Surrogate-model predictions

a film of Ge2As2Te5 (0001) on Ga2Te5 (100) was studied in estimated r²SCAN+rVV10, where its ideal work of separation equals 0.24 J m-2.
Fd-3m YRh2(100) on Pm-3m ZrRh3(110) was studied in estimated r²SCAN+rVV10, where its ideal work of separation equals 3.86 J m-2.
a film of PtGe (011) on ZnGa2Se4 (100) was studied in estimated r²SCAN+rVV10 (remark: this method failed a lab check: work of separation), where its ideal work of separation equals 0.57 J m-2.
the Pt (001)/B-terminated ReB2 (0001) (rhenium diboride type) interface was studied in estimated r²SCAN+rVV10 (remark: this method has passed no lab check, and failed one on pairs that react), where its ideal work of separation equals 3.56 J m-2.